Estimated by a model fitted to DFT

Pnma MoGe₂(100) deposited on Cmcm Ca₃VN₃(010) by ML-r2SCAN+rVV10 (remark: this method failed a lab check: work of separation) -> separation work 1.16 J/m^2
I4/mmm TiAl3(001) on Fm-3m ZrC(100) by ML-r2SCAN+rVV10 -> separation work 2.5 J/m^2
P42/mnm Ti2N(111) on R3m NiS(02-21) by ML-r2SCAN+rVV10 -> separation work 4.07 J/m^2
CoAl(110) on Si2N2O(110) (sinoite structure) by ML-r2SCAN+rVV10 (remark: this method failed its lab check) -> ideal work of separation (W_sep) 1.91 J/m^2
Pnnm Pd₂B(010) deposited on R3̄m NaHF₂(011̄2) by ML-r2SCAN+rVV10 (remark: this method failed a lab check: work of separation) -> separation work 0.41 J/m^2
I4₁/amd YSi₂(001) deposited on I4̄2d CaGeN₂(001) by ML-r2SCAN+rVV10 (remark: this method failed a lab check: work of separation) -> separation work 2.06 J/m^2
Pa3̄ MgSe₂(100) deposited on Pnma BiF₃(010) by ML-r2SCAN+rVV10 -> separation work 0.71 J/m^2
Pm3̄m Ti₃InN(100) deposited on P6₃/mmc Zr(101̄1) by ML-r2SCAN+rVV10 -> separation work 3.75 J/m^2
Pm-3m PrCd(100) on Pm-3m BaZrO3(110) by ML-r2SCAN+rVV10 (remark: this method failed a lab check: work of separation) -> separation work 1.4 J/m^2
I4/mmm HfH₂(101) deposited on Fm3̄m BaO(100) by ML-r2SCAN+rVV10 (remark: this method failed a lab check: work of separation) -> separation work 0.84 J/m^2
P6₃22 Ni₃N(101̄1) deposited on P4₂/mnm MgF₂(100) by ML-r2SCAN+rVV10 (remark: this method failed a lab check: work of separation) -> separation work 0.78 J/m^2
Fm3̄m ThN(100) deposited on Fd3̄m LaRh₂(100) by ML-r2SCAN+rVV10 -> separation work 2.78 J/m^2
I4̄ ZnAl₂Te₄(100) deposited on P4/nmm LaOCl(001) by ML-r2SCAN+rVV10 -> separation work 0.18 J/m^2
Fd3̄m YNi₂(100) deposited on Pm3̄m HfIr₃(100) by ML-r2SCAN+rVV10 -> separation work 4.5 J/m^2
CoSi(001) with an Au(001) overlayer by ML-r2SCAN+rVV10 (remark: this method has passed no lab check, and failed one on pairs that react) -> ideal work of separation (W_sep) 2.53 J/m^2
R3̄m PdCoO₂(0001) deposited on Pm3̄m MgPd(111) by ML-r2SCAN+rVV10 -> separation work 3.74 J/m^2
P6₃/mmc Ru(0001) deposited on Pm3̄m BaNbO₃(110) by ML-r2SCAN+rVV10 -> separation work 1.93 J/m^2
Fm3̄m Pd(100) deposited on F4̄3m CdSe(110) by ML-r2SCAN+rVV10 (remark: this method failed a lab check: work of separation) -> separation work 1.82 J/m^2
F4̄3m CdS(111)A deposited on Fm3̄m PbTe(111) by ML-r2SCAN+rVV10 -> separation work 0.51 J/m^2
R3̄m Th₃N₄(0001) deposited on P3̄m1 MgBe₂N₂(0001) by ML-r2SCAN+rVV10 -> separation work 0.83 J/m^2
R-3m GaGeTe(0001) on Fd-3m Ge(110) by ML-r2SCAN+rVV10 -> separation work 0.28 J/m^2
P4₂/nmc HgI₂(001) deposited on I4/mmm Na₂HgO₂(110) by ML-r2SCAN+rVV10 -> separation work 0.22 J/m^2
Pnma LaGaO₃(001) deposited on Fm3̄m HfO₂(110) by ML-r2SCAN+rVV10 -> separation work 1.58 J/m^2
Im3̄m W(110) deposited on Pnma PtGe(101) by ML-r2SCAN+rVV10 -> separation work 3.94 J/m^2
Fm3̄m Ni(100) deposited on Fddd Ag₂SeO₄(001) by ML-r2SCAN+rVV10 (remark: this method failed a lab check: work of separation) -> separation work 2.39 J/m^2
Ta-terminated tungsten carbide-structured TaN(101̄2) with a CuPd(110) overlayer by ML-r2SCAN+rVV10 (remark: this method has passed no lab check, and failed one on pairs that react) -> ideal work of separation (W_sep) 4.12 J/m^2
Pm3̄m BaNbO₃(111) deposited on P6₃/mmc Ru(0001) by ML-r2SCAN+rVV10 -> separation work 3.58 J/m^2
P6₃mc GaN(101̄0) deposited on R3̄m CaUO₄(011̄2) by ML-r2SCAN+rVV10 -> separation work 1.11 J/m^2
P3̄m1 CaZn₂P₂(0001) deposited on P6₃/mmc InSe(0001) by ML-r2SCAN+rVV10 -> separation work 0.45 J/m^2
Pnma Sr3SiO(100) on P-4m2 InGaP2(100) [zincblende (110)] by ML-r2SCAN+rVV10 -> separation work 1.06 J/m^2
Fm3̄m Cs₂SnCl₆(110) deposited on R3̄m RbDyO₂(101̄4) by ML-r2SCAN+rVV10 -> separation work 0.28 J/m^2
Fm3̄m KBr(100) deposited on Pmc2₁ ScAlN₂(010) [wurtzite (10-10)] by ML-r2SCAN+rVV10 -> separation work 0.59 J/m^2